Surrogate-model predictions

the cubic HfIr₃(111)/hexagonal SrPd₅(0001) interface was studied in estimated r2SCAN+rVV10, where its work of separation equals 4.37 J/m².